Rough figures, taken from calculations and perturbed at random

Within approximate DFT-HSE06, a substitutional indium impurity at the hafnium site adjacent to a substitutional strontium impurity at the hafnium site in monoclinic HfO2 (remark: the host may rearrange around In_Hf–Sr_Hf(-1)) is found to have a charge-state transition level (1-/3-) referenced to the VBM of 1.87 eV.

Within approximate DFT-HSE06, Mg on Zn's site next to interstitial F in InGaZnO4 (P2/m) (an ordered alloy) (remark: Mg_Zn–F_i can rearrange into a lower defect; F_i can rearrange into a lower defect) is found to have a pair binding energy (neutral pair from neutral constituents, positive if bound) of 0.83 eV.